According to ML-r2SCAN+U, Y6Co9As4Au3O34 (P3m1) has an energy of formation of -1.94 eV/atom.
At the ML-DFT (r2SCAN) level, monoclinic As1 K1 Re1 Te7 W5 (No. 6) shows a shear modulus of 19.6 GPa.